A machine-learned model estimated all of the following values to approximate the stated functional; they are not calculations or measurements. Some random noise has been added.

For the first-neighbour pair formed by the Hf interstitial and Se substituting for Si in silicon, the neutral-pair binding energy expected from ML-HSE06 is about 0.9 eV.
Estimated trap binding energy (last interstitial only, all species neutral, positive if trapped) for an interstitial Na atom held at a complex of one vacancy and one P on adjoining lattice sites in silicon (ML-HSE06): 2.6 eV.
The pair binding energy (energy of the isolated neutral defects minus that of the neutral pair) that ML-HSE06 assigns to a defect pair in germanium with substitutional S on the Ge site next to a substitutional W atom is 1.75 eV.
The ML-HSE06 functional places the attachment energy (one extra neutral interstitial joining a neutral cluster, positive if bound) for germanium containing a single Co interstitial attached to a vacant site bordered by three Mg in substitutional positions at 2.0 eV.
The ML-HSE06 value of the binding energy (drop in energy from two distant neutral defects to one neutral pair) for a single Bi atom replacing Ge and Zr on the Ge sublattice side by side in SiGe (F-43m) is 1.0 eV.
For the pair stabilization energy (energy saved by combining two neutral defects into a neutral complex) of an interstitial Mo atom directly beside an extra B atom between lattice sites in silicon, ML-HSE06 yields 1.63 eV.
In this work, the pair dissociation energy (energy needed to split the neutral pair into isolated neutral defects) for Ru at a site normally held by Si in the first coordination shell of interstitial Mn in Si at the ML-HSE06 level is 2.00 eV.
Here the total cluster binding energy for a complex of one vacancy and one Be and one Ge on adjoining lattice sites in silicon (remark: all defects neutral) is given by ML-HSE06 as 2.28 eV.
For substitutional Zn adjacent to a substitutional Cr atom in silicon, the neutral binding energy (referenced to the two isolated neutral defects, positive if pairing is favoured) expected from ML-HSE06 is 0.8 eV.
Going by ML-HSE06, the binding energy (drop in energy from two distant neutral defects to one neutral pair) for a defect pair in SiGe with one Ba atom in place of a host Ge atom next to one Cu atom in place of a host Si atom should be about 2.1 eV.
According to ML-HSE06, the pair dissociation energy (energy needed to split the neutral pair into isolated neutral defects) for silicon containing Sc on a host lattice site and Nb at an interstitial site as nearest neighbours equals about 2.39 eV.
